Machine-learning estimates for possibly hypothetical materials (not simulated directly).

With ML-DFT (r2SCAN), we obtain for the (001) monoclinic CaY2HfSe6 surface [C2/m] a surface energy σ of 0.44 J/m².
Calculations on NaLi3MgCl6 [C2/m] with ML-DFT (r2SCAN) yield a formation energy from the elements of -2.11 eV atom⁻¹.
With an ML model of the study of adsorption in HSE06+D4 (starting from r²SCAN's structures), we obtain for the (001) surface of La10Y14W3N22 [Pmma] a NH3 adsorption energy (HSE06+D4) of -0.99 eV.
Calculations on IrO2(110) with an AgMg(110) overlayer with ML-r²SCAN+rVV10 (remark: this method failed a lab check) yield an interfacial work of separation of 3.05 J/m².